Values estimated by a neural network for real and hypothetical materials (not calculations)

Ti2CF (space group R-3m); ML-HSE06 hybrid DFT; estimated bandgap 0.00 eV